Machine-learning estimates, not calculations

1. baddeleyite-type HfO$_{2}$, C–Be defect pair (C$_\text{O}$–Be$_\text{Hf}$): estimated hybrid DFT (HSE06) binding energy (positive if they attract) (between neutral defects) 6.41 eV
2. wurtzite ZnO (P63mc), Mo on Zn's site next to a vacancy of Zn: ML-hybrid DFT (HSE06) (remark: shallow levels aren't counted) transition level above valence band (+2/+1) 0.47 eV
3. rhombohedral perovskite LaAlO$_{3}$, B–As defect pair (B$_\text{La}$–As$_\text{La}$): estimated hybrid DFT (HSE06) binding energy (positive if they attract) (As_La(0) + B_La(0) → As_La–B_La(0)) 1.01 eV
4. alpha-quartz SiO2 (P3221), C on Si's site next to Nb on Si's site: ML-hybrid DFT (HSE06) binding energy (positive if they attract) (Fermi level at the valence band's top) -0.16 eV